Estimates for ideal, clean interfaces

Compound; Method; Remark; Result
GdSb(100) (Fm-3m) with a Sb(0001) (R-3m) overlayer; surrogate r2SCAN+rVV10; -; ideal work of separation (W_sep) 0.66 J/m^2
SrZn2P2(0001) (P-3m1) with an Y2C(10-14) (R-3m) overlayer; surrogate r2SCAN+rVV10; this method failed a lab check: work of separation; ideal work of separation (W_sep) 1.96 J/m^2
MgB2(0001) (P6/mmm) with a Ni3N(0001) (P6322) overlayer; surrogate r2SCAN+rVV10; -; ideal work of separation (W_sep) 5.04 J/m^2
Ti3B4(001) (Immm) with a ScRh3(110) (Pm-3m) overlayer; surrogate r2SCAN+rVV10; -; ideal work of separation (W_sep) 5.12 J/m^2
Li2Te(110) (Fm-3m) with a TaSi2(10-10) (P6422) overlayer; surrogate r2SCAN+rVV10; this method failed a lab check: work of separation; ideal work of separation (W_sep) 1.17 J/m^2
Ti(0001) on Hf-ended SrHfO3(101) (orthorhombic perovskite structure); surrogate r2SCAN+rVV10; this method failed a lab check: a work of adhesion's change between two substrates; separation work 2.19 J/m^2
BaCu2S2(100) (Pnma) with an InSe(0001) (P-6m2) overlayer; surrogate r2SCAN+rVV10; -; ideal work of separation (W_sep) 0.54 J/m^2
P-6m2 TaN(11-20) on Fd-3m Ge(100); surrogate r2SCAN+rVV10; this method failed a lab check: work of separation; ideal work of separation (W_sep) 2.67 J/m^2
C(110) (Fd-3m) with a Ni3Ge(100) (Pm-3m) overlayer; surrogate r2SCAN+rVV10; this method failed a lab check: work of separation; ideal work of separation (W_sep) 5.25 J/m^2
NiTe2(0001) (P-3m1) with a Zr2InN(0001) (P63/mmc) overlayer; surrogate r2SCAN+rVV10; -; ideal work of separation (W_sep) 2.71 J/m^2
Pm-3m NdHg(110) on Fd-3m Si(100); surrogate r2SCAN+rVV10; this method failed a lab check: work of separation; ideal work of separation (W_sep) 2.13 J/m^2
LuN(100) (Fm-3m) with a Pd(100) (Fm-3m) overlayer; surrogate r2SCAN+rVV10; this method failed a lab check: work of separation; ideal work of separation (W_sep) 2.49 J/m^2
WC(10-10) (P-6m2) with an Ag3Sn(001) (Pmmn) overlayer; surrogate r2SCAN+rVV10; -; ideal work of separation (W_sep) 1.87 J/m^2
ZrTe2(0001) (P-3m1) with a CrB(010) (Cmcm) overlayer; surrogate r2SCAN+rVV10; -; ideal work of separation (W_sep) 1.6 J/m^2
N-terminated Ta2N(11−21) (ε-Fe2N structure)–Al(001) interface; surrogate r2SCAN+rVV10; this method has passed no lab check, and failed one on pairs that react; separation work 2.04 J/m^2
Li(110) (Im-3m) with a HfRu(100) (Pm-3m) overlayer; surrogate r2SCAN+rVV10; -; ideal work of separation (W_sep) 2.61 J/m^2
Dy(10-10) (P63/mmc) with a Fe3Al(100) (Fm-3m) overlayer; surrogate r2SCAN+rVV10; -; ideal work of separation (W_sep) 3.15 J/m^2
Cmcm ZrTe5(010) on I222 Ag2BaSnS4(010); surrogate r2SCAN+rVV10; this method failed a lab check: work of separation; ideal work of separation (W_sep) 0.25 J/m^2
R-3c Ga2O3(0001) on F-43m AlSb(111)A; surrogate r2SCAN+rVV10; -; ideal work of separation (W_sep) 1.83 J/m^2
BaSnO3(110) (Pm-3m) with a NdPdBi(110) (F-43m) overlayer; surrogate r2SCAN+rVV10; -; ideal work of separation (W_sep) 1.94 J/m^2
Mg3Sb2(0001) (P-3m1) with a NbAu2(10-10) (P6/mmm) overlayer; surrogate r2SCAN+rVV10; this method failed a lab check: work of separation; ideal work of separation (W_sep) 2.38 J/m^2
CuMnAs(001) (P4/nmm) with an YAg(110) (Pm-3m) overlayer; surrogate r2SCAN+rVV10; -; ideal work of separation (W_sep) 2.95 J/m^2
PdSi(011) (Pnma) with a NbGa3(101) (I4/mmm) overlayer; surrogate r2SCAN+rVV10; -; ideal work of separation (W_sep) 2.48 J/m^2
P6/mmm YB2(10-11) on C2/m BaBiO3(111); surrogate r2SCAN+rVV10; this method failed a lab check: work of separation; ideal work of separation (W_sep) 3.67 J/m^2